At the ML-r2SCAN+rVV10 level, monoclinic C₆H₈CdI₂N₄(111̄) in C2/c, no. 15 (from the bulk band edges) shows an ionisation energy of 6.08 eV. At the ML-HSE06 level, trigonal Sr₂Mg₃S₅(101̄1) in P3, no. 143 (from the bulk band edges) shows an ionisation energy of 5.51 eV. According to ML-HSE06, the (110) surface of VSbO5 in C2/c (from the bulk band edges) has an ionisation energy of 11.02 eV. According to ML-HSE06, monoclinic Ag₂ZnIn₂S₅(010) in Cm, no. 8 (from the bulk band edges) has an ionisation energy of 5.93 eV. At the ML-r2SCAN+rVV10 level, monoclinic As₂Te₃(201̄) in C2/m, no. 12 (from the bulk band edges) shows an ionisation energy of 4.86 eV. At the ML-HSE06 level, tetragonal K₂TeI₆(112) in P4/mnc, no. 128 (from the bulk band edges) shows an ionisation energy of 6.39 eV. At the ML-HSE06 level, h-YInO₃(112̄0) (from the bulk band edges) shows an ionisation energy of 6.68 eV. According to ML-HSE06, orthorhombic Ra(HF₂)₂(010) in Fddd, no. 70 (from the bulk band edges) has an ionisation energy of 10.08 eV. At the ML-r2SCAN level, the (101) surface of YOF in P4/nmm (from the bulk band edges) shows an ionisation energy of 6.34 eV. At the ML-HSE06 level, triclinic C₁₃H₂₂B₂N₂Zn(011) in P1̄, no. 2 (from the bulk band edges) shows an ionisation energy of 5.88 eV. At the ML-HSE06 level, tetragonal CdAl₂SnAs₄(112) in I4̄2m, no. 121 (from the bulk band edges) shows an ionisation energy of 5.46 eV. At the ML-HSE06 level, monoclinic Pb₂Ge₃O₈(001) in C2/m, no. 12 (from the bulk band edges) shows an ionisation energy of 5.01 eV. According to ML-r2SCAN, rhombohedral Ba₃WO₆(43̄1̄1) in R3̄, no. 148 (from the bulk band edges) has an ionisation energy of 4.37 eV. According to ML-r2SCAN+U, a (101̄)-oriented surface of monoclinic Ba₃Ti₂O₆(O₂) in C2/m, no. 12 (from the bulk band edges) has an ionisation energy of 5.65 eV. At the ML-r2SCAN+rVV10 level, monoclinic LiCuFeSnS₄(001) in Pc, no. 7 (from the bulk band edges) shows an ionisation energy of 5.57 eV. According to ML-r2SCAN, rhombohedral Cd₄ZnTe₅(0001) in R3m, no. 160 (from the bulk band edges) has an ionisation energy of 5.38 eV. At the ML-r2SCAN+U+rVV10 level, triclinic AlCr₂Co₃H₂₈C₁₄O₁₆(011̄) in P1̄, no. 2 (from the bulk band edges) shows an ionisation energy of 4.87 eV. According to ML-r2SCAN, orthorhombic Cu₂ZnGeS₄(120) in Pmn2₁, no. 31 (from the bulk band edges) has an ionisation energy of 5.07 eV. At the ML-HSE06 level, rhombohedral CaHf(YO₃)₂(0001) in R3̄, no. 148 (from the bulk band edges) shows an ionisation energy of 4.80 eV. According to ML-r2SCAN, monoclinic Cr₄SnO₈(201̄) in C2/m, no. 12 (from the bulk band edges) has an ionisation energy of 6.42 eV. At the ML-r2SCAN+rVV10 level, orthorhombic AgCd₂GaO₄(010) in Pmn2₁, no. 31 (from the bulk band edges) shows an ionisation energy of 5.75 eV. At the ML-HSE06 level, monoclinic TlYGeSe₃(001) in P2₁/m, no. 11 (from the bulk band edges) shows an ionisation energy of 4.60 eV. At the ML-r2SCAN+rVV10 level, orthorhombic RaP₄Te₂(101) in Pnma, no. 62 (from the bulk band edges) shows an ionisation energy of 4.68 eV. At the ML-HSE06 level, orthorhombic Sr₄In₂O₇(021) in Cmcm, no. 63 (from the bulk band edges) shows an ionisation energy of 4.36 eV. At the ML-r2SCAN+rVV10 level, the (010) surface of Al2S3 in P21/c (from the bulk band edges) shows an ionisation energy of 6.86 eV. According to ML-HSE06, monoclinic LuHfTaN₄(110) in P2₁/c, no. 14 (from the bulk band edges) has an ionisation energy of 4.57 eV. According to ML-HSE06, rhombohedral GaTlF₆(213̄0) in R3̄, no. 148 (from the bulk band edges) has an ionisation energy of 12.02 eV. According to ML-HSE06, rhombohedral HgPdF₆(101̄1) in R3̄, no. 148 (from the bulk band edges) has an ionisation energy of 10.10 eV. At the ML-HSE06 level, monoclinic MgWO₄(111̄) in P2/c, no. 13 (from the bulk band edges) shows an ionisation energy of 8.92 eV. According to ML-HSE06, the (110) surface of ZnBeSe2 in Pna21 (from the bulk band edges) has an ionisation energy of 6.34 eV. At the ML-r2SCAN level, monoclinic K₃Nd(PO₄)₂(201̄) in P2₁/m, no. 11 (from the bulk band edges) (remark: 4f levels left out) shows an ionisation energy of 5.09 eV. At the ML-r2SCAN level, monoclinic AuSbO₄(021) in Cc, no. 9 (from the bulk band edges) shows an ionisation energy of 7.80 eV.